A fitted model's guesses for real and hypothetical materials:

compound & space group & theory & absorptive part of the interband relative permittivity at 1.25 eV \\
\hline
Al15Se8S12 & P-43m & ML-r2SCAN+rVV10 & 0.466 \\